# Machine-learning estimates for possibly hypothetical materials

Calculations on Mn4SnAs2 (R-3m) with ML-DFT-r2SCAN yield a formation enthalpy of -0.26 eV atom⁻¹.